RuAl(110) on Nb2C(01−12) (anti-CdI2 structure) by ML-r²SCAN+rVV10 (remark: this method failed a lab check) → work of separation 3.76 J/m²